Estimates, from a fitted model

# ML-estimated highest zone-centre phonon frequency [cm⁻¹]; ML-estimated bulk modulus B [GPa]; ML-estimated fusion temperature [K]; ML-estimated volume per atom [Å³]; ML-estimated thermal conductivity [W/(m K)]
vanadium iron tungsten oxide VFeWO$_7$ (No. 2): 1000 80 1315 14.21 2.48
Y2CdNi2 (P4/mbm): 210 78 1220 20.1 19.6
La4N2Se2S: 490 63 1850 24.4 2.16
Rh0.5Ni0.5S1.92: 430 100 1205 15.70 5.6
O$_{16}$RbS$_4$Ta$_3$: 1200 31 1074 14.97 2.07
FRhSe: 390 59 1186 16.19 6.7
LaPd4Sb12: 190 80 1072 24.7 5.8
Ni$_{1.56}$Mg$_{0.44}$GeO$_4$: 790 190 1958 10.02 5.8
K$_2$NaGa$_{0.97}$Cr$_{0.03}$F$_6$: 550 49 1227 14.03 2.57
EuPd$_2$Si$_{1.95}$B$_{0.05}$: 370 110 1650 17.61 19.1
samarium yttrium oxide SmYO$_3$: 620 150 2478 14.46 2.53
Al$_2$Cd$_4$Li$_6$S$_{16}$Sn$_3$: 470 41 1198 22.4 1.96
tantalum tin arsenide TaSnAs: 250 130 1622 19.22 9.0
cerium tin telluride Ce$_3$Sn$_2$Te$_2$: 170 58 1722 30.8 0.92
sodium titanium tin oxide Na$_2$TiSnO$_5$: 820 90 1529 13.10 2.96
Sb$_2$Se$_4$Zn: 240 28 850 26.4 0.85
europium selenide EuSe$_6$ (No. 221): 260 24 788 26.9 2.65
GeK$_2$S$_4$Zn: 420 26 1099 24.6 1.37
titanium lead bromide Ti$_6$PbBr$_{14}$: 300 20 936 27.2 1.12
Sc15Si3GeS11: 350 90 2314 18.47 24.1
iron manganese sulfide Fe$_{0.2}$Mn$_{0.8}$S: 340 59 1555 20.0 2.37
Cs$_2$NaFe$_{0.98}$Cr$_{0.02}$F$_6$: 510 38 1018 16.96 1.51
cesium copper bismuth fluoride Cs$_2$CuBiF$_6$: 460 44 944 18.77 0.56
Fe$_{0.93}$O$_{0.75}$Te$_{0.25}$: 550 75 1471 13.58 5.9
sodium silver fluoride Na$_{0.2}$Ag$_{0.8}$F: 340 56 751 14.59 0.88
cesium chromium silver sulfide Cs$_2$CrAg$_2$S$_6$ (No. 14): 460 21 964 27.0 0.55
CrS$_{0.96}$As$_{0.04}$: 340 80 1629 15.29 3.49
Ga$_6$NiO$_{15}$Sr$_2$Te: 840 110 1832 13.00 2.02
mercury nitride HgN$_{12}$: 2500 10 266 15.68 1.53
dysprosium tin iridium oxide Dy$_2$SnIr$_2$O$_8$: 710 190 1919 12.17 2.79
La4C3 (I-43d): 490 57 1571 23.1 1.98
sodium gold tin carbide NaAu$_{0.95}$Sn$_{0.05}$C$_2$: 2000 37 985 18.67 4.71